## Mo(111)/1L-PtTe2 contact
ML-r2SCAN+rVV10 with HSE06 band edges results
remark: this method failed a lab check
n-type Schottky barrier: 1.1 eV

## Ba4IrO6 in R-3c
ML-r2SCAN+U results
static dielectric constant: 19